1. Sn₀.₁₂₅Ge₀.₈₇₅/Si₀.₄₀₆₂₅Ge₀.₅₃₁₂₅Sn₀.₀₆₂₅ interface, pseudomorphic on InP(001): ML-HSE06 + spin-orbit coupling (remark: this method failed a lab check) valence-band edge of Ge₀.₈₇₅Sn₀.₁₂₅ above that of Si₀.₄₀₆₂₅Ge₀.₅₃₁₂₅Sn₀.₀₆₂₅ 0.2 eV
2. Ca5OS4 in I-4m2, interstitial O: ML-r2SCAN with HSE06 band edges (remark: further charges may be stable) E(+/0) - E_VBM 0.4 eV
3. rock salt-type sodium chloride (001) with a titanium nitride (001) overlayer: ML-r2SCAN+rVV10 with HSE06 band edges n-type SBH 1.7 eV
4. BaBr₂F₈ in No. 82: ML-r2SCAN meta-GGA ΔEf -1.8 eV per atom
5. (101̄0) Bi₃Ga₃V₁₀ surface in No. 189: ML-r2SCAN meta-GGA work function Φ 4.5 eV
6. (010) Pb₃GeS₄ surface in No. 31: ML-r2SCAN+rVV10 ionization potential 4.7 eV
7. Sn₃Ni₂Co in No. 65: ML-r2SCAN meta-GGA modulus of rigidity (G) 60 GPa
8. a-Ge₀.₆Ga₀.₄O₁.₈–gallium nitride interface: ML-r2SCAN with hybrid band edges (remark: a learned potential made the glass; this method failed a lab check) conduction-band offset ΔEc (Ge₀.₆Ga₀.₄O₁.₈ relative to GaN) 0.8 eV
9. BeB₂O₄ in No. 82: ML-HSE06 hybrid DFT estimated energy band gap 9.6 eV
10. PbSe in Fm-3m, lead-site samarium, under the most favorable growth conditions for the defect: ML-r2SCAN+rVV10 with HSE06 band edges (remark: further charges may be stable) formation energy with the Fermi level at midgap -0.2 eV
11. AlPdRbF₆ in No. 62: ML-r2SCAN meta-GGA average electron effective mass 27 m_0
12. (101) HfMnN₂ surface in No. 141: ML-r2SCAN meta-GGA work function Φ 3.3 eV